Predictions of a model fitted to DFT for materials that may not exist (not simulated directly)

Sr$_{2}$TeF$_{2}$ [I4/mmm, #139] / ML-r²SCAN+rVV10 and r²SCAN / stabilisation energy of the electron polaron 93 meV
Ho$_{2}$B$_{3}$S$_{5}$F$_{5}$ [R32, #155] / ML-r2SCAN / stabilisation energy of the electron polaron 147 meV
Rb$_{2}$Be$_{2}$Hf$_{2}$O$_{7}$ [Pnn2, #34] / ML-r2SCAN / stabilisation energy of the electron polaron 188 meV
NdCuOSe [P4/nmm, #129] / ML-r2SCAN / stabilisation energy of the electron polaron 37 meV
Zn2Sn2As3P [C2] / ML-r²SCAN+rVV10 and r²SCAN / stabilisation energy of the electron polaron 2 meV
LaGaHfO$_{5}$ [C2/c, #15] / ML-r2SCAN / stabilisation energy of the electron polaron 141 meV
PtMgSe$_{2}$ [Pna2$_{1}$, #33] / ML-r2SCAN / stabilisation energy of the electron polaron 15 meV
NaSr$_{4}$B$_{3}$N$_{6}$ [Im$\bar{3}$m, #229] / ML-r2SCAN / stabilisation energy of the electron polaron 96 meV
Sr$_{2}$Ta$_{4}$As$_{4}$Pb$_{2}$O$_{21}$ [Imma, #74] / ML-r²SCAN+rVV10 and r²SCAN / stabilisation energy of the electron polaron 198 meV
Ba$_{3}$HfGe$_{4}$S$_{9}$ [Pmc2$_{1}$, #26] / ML-r²SCAN+rVV10 and r²SCAN / stabilisation energy of the electron polaron 41 meV
CaAg2Se2 [P-3m1] / ML-r²SCAN+rVV10 and r²SCAN / stabilisation energy of the electron polaron 16 meV
CsIClF [C2] / ML-r²SCAN+rVV10 and r²SCAN / stabilisation energy of the electron polaron 127 meV